- junction between GaAs0.5625P0.4375 and GaAs0.625Sb0.375 on In0.25Ga0.75As(001): ML-HSE06+SOC (remark: this method failed a lab check) conduction band offset of GaAs0.625Sb0.375 with respect to GaAs0.5625P0.4375 -0.1 eV
- junction between In0.25Al0.3125Ga0.4375As and InAs on InP(001): ML-HSE06+SOC (remark: this method failed a lab check) conduction band offset of InAs with respect to In0.25Al0.3125Ga0.4375As -0.6 eV
- junction between In0.5Al0.125Ga0.375As0.125Sb0.875 and In0.875Ga0.125As0.125Sb0.875 on In0.5Al0.125Ga0.375As0.125Sb0.875(001): ML-HSE06+SOC (remark: this method failed a lab check) conduction band offset of In0.875Ga0.125As0.125Sb0.875 with respect to In0.5Al0.125Ga0.375As0.125Sb0.875 -0.2 eV
- junction between GaAs0.1875P0.8125 and Al0.6875Ga0.3125As on GaAs(001): ML-HSE06+SOC (remark: this method failed a lab check) conduction band offset of Al0.6875Ga0.3125As with respect to GaAs0.1875P0.8125 0.2 eV
- junction between In0.8125Al0.1875As0.1875Sb0.8125 and InSb on InSb(001): ML-HSE06+SOC (remark: this method failed a lab check) conduction band offset of InSb with respect to In0.8125Al0.1875As0.1875Sb0.8125 0.0 eV
- InP/In0.3125Al0.3125Ga0.375P on GaAs0.75Sb0.25(110): ML-HSE06+SOC (remark: this method failed a lab check) conduction band offset of In0.3125Al0.3125Ga0.375P with respect to InP 0.3 eV
- junction between InP0.875Sb0.125 and Al0.4375Ga0.5625As0.3125Sb0.6875 on InP(110): ML-HSE06+SOC (remark: this method failed a lab check) conduction band offset of Al0.4375Ga0.5625As0.3125Sb0.6875 with respect to InP0.875Sb0.125 0.6 eV
- In0.625Ga0.375As0.125P0.875/AlAs on AlP(001): ML-HSE06+SOC (remark: this method failed a lab check) conduction band offset of AlAs with respect to In0.625Ga0.375As0.125P0.875 -0.2 eV
- junction between Hg0.4375Cd0.5625S and InAs0.1875P0.8125 on GaAs0.6875Sb0.3125(110): ML-HSE06+SOC (remark: this method failed a lab check) conduction band offset of InAs0.1875P0.8125 with respect to Hg0.4375Cd0.5625S 0.6 eV
- junction between InAs and Hg0.0625Zn0.375Mg0.5625Se0.8125Te0.1875 on ZnTe(110): ML-HSE06+SOC (remark: this method failed a lab check) conduction band offset of Hg0.0625Zn0.375Mg0.5625Se0.8125Te0.1875 with respect to InAs 0.8 eV
- Zn0.75Mg0.25Se/Si0.9375Ge0.0625 on Si(001): ML-HSE06+SOC (remark: this method failed a lab check) conduction band offset of Si0.9375Ge0.0625 with respect to Zn0.75Mg0.25Se -0.2 eV
- junction between In0.8125Al0.125Ga0.0625As and In0.625Al0.375As on In0.625Al0.375As(001): ML-HSE06+SOC (remark: this method failed a lab check) conduction band offset of In0.625Al0.375As with respect to In0.8125Al0.125Ga0.0625As 0.3 eV
- AlAs0.625Sb0.375/Cd0.75Mg0.25S on InP(001): ML-HSE06+SOC (remark: this method failed a lab check) conduction band offset of Cd0.75Mg0.25S with respect to AlAs0.625Sb0.375 -0.7 eV
- AlAs0.9375Sb0.0625/Si0.25Ge0.75 on GaAs(001): ML-HSE06+SOC (remark: this method failed a lab check) conduction band offset of Si0.25Ge0.75 with respect to AlAs0.9375Sb0.0625 0.0 eV
- junction between In0.1875Ga0.8125As0.375Sb0.625 and Zn0.8125Cd0.1875S0.875Se0.125 on InP(001): ML-HSE06+SOC (remark: this method failed a lab check) conduction band offset of Zn0.8125Cd0.1875S0.875Se0.125 with respect to In0.1875Ga0.8125As0.375Sb0.625 0.0 eV
- junction between AlSb and In0.375Al0.625As0.1875Sb0.8125 on ZnTe(001): ML-HSE06+SOC (remark: this method failed a lab check) conduction band offset of In0.375Al0.625As0.1875Sb0.8125 with respect to AlSb -0.1 eV
- junction between Si0.8125Ge0.1875 and Si0.9375Sn0.0625 on In0.25Ga0.75As(001): ML-HSE06+SOC (remark: this method failed a lab check) conduction band offset of Si0.9375Sn0.0625 with respect to Si0.8125Ge0.1875 0.0 eV
- junction between In0.125Ga0.875P and ZnS0.6875Te0.3125 on AlAs0.9375P0.0625(001): ML-HSE06+SOC (remark: this method failed a lab check) conduction band offset of ZnS0.6875Te0.3125 with respect to In0.125Ga0.875P 0.0 eV
- junction between MgSe0.875Te0.125 and Al0.5Ga0.5As on GaAs(001): ML-HSE06+SOC (remark: this method failed a lab check) conduction band offset of Al0.5Ga0.5As with respect to MgSe0.875Te0.125 0.1 eV
- junction between MgS and GaAs0.75P0.25 on GaP(001): ML-HSE06+SOC (remark: this method failed a lab check) conduction band offset of GaAs0.75P0.25 with respect to MgS -0.1 eV
- In0.4375Al0.5Ga0.0625As/Ge on GaAs(001): ML-HSE06+SOC (remark: this method failed a lab check) conduction band offset of Ge with respect to In0.4375Al0.5Ga0.0625As -0.1 eV
- junction between GaSb and In0.9375Ga0.0625As0.3125P0.6875 on In0.5Al0.5As(110): ML-HSE06+SOC (remark: this method failed a lab check) conduction band offset of In0.9375Ga0.0625As0.3125P0.6875 with respect to GaSb -0.5 eV
- junction between AlSb and GaP on InAs(001): ML-HSE06+SOC (remark: this method failed a lab check) conduction band offset of GaP with respect to AlSb -1.0 eV
- In0.1875Al0.8125P/Al0.4375Ga0.5625As on GaP(001): ML-HSE06+SOC (remark: this method failed a lab check) conduction band offset of Al0.4375Ga0.5625As with respect to In0.1875Al0.8125P 0.3 eV
- junction between In0.375Al0.25Ga0.375As0.375Sb0.625 and AlAs0.1875Sb0.8125 on InP(110): ML-HSE06+SOC (remark: this method failed a lab check) conduction band offset of AlAs0.1875Sb0.8125 with respect to In0.375Al0.25Ga0.375As0.375Sb0.625 0.1 eV
- junction between In0.3125Ga0.6875As and Ge on GaAs(001): ML-HSE06+SOC (remark: this method failed a lab check) conduction band offset of Ge with respect to In0.3125Ga0.6875As 0.3 eV
- junction between AlAs0.6875P0.3125 and GaP on GaAs(001): ML-HSE06+SOC (remark: this method failed a lab check) conduction band offset of GaP with respect to AlAs0.6875P0.3125 0.1 eV
- junction between ZnS0.75Se0.25 and Sn0.03125Ge0.96875 on GaAs(110): ML-HSE06+SOC (remark: this method failed a lab check) conduction band offset of Sn0.03125Ge0.96875 with respect to ZnS0.75Se0.25 0.0 eV
- junction between In0.375Ga0.625As and Al0.5Ga0.5As0.375Sb0.625 on AlAs0.5Sb0.5(110): ML-HSE06+SOC (remark: this method failed a lab check) conduction band offset of Al0.5Ga0.5As0.375Sb0.625 with respect to In0.375Ga0.625As 1.0 eV
- Hg0.25Cd0.75Te/CdTe on CdTe(110): ML-HSE06+SOC (remark: this method failed a lab check) conduction band offset of CdTe with respect to Hg0.25Cd0.75Te 0.3 eV
- GaP/In0.5625Al0.4375P on GaP0.9375Sb0.0625(001): ML-HSE06+SOC (remark: this method failed a lab check) conduction band offset of In0.5625Al0.4375P with respect to GaP -0.3 eV
- junction between InAs0.6875P0.3125 and In0.9375Al0.0625As0.4375Sb0.5625 on InP(001): ML-HSE06+SOC (remark: this method failed a lab check) conduction band offset of In0.9375Al0.0625As0.4375Sb0.5625 with respect to InAs0.6875P0.3125 0.3 eV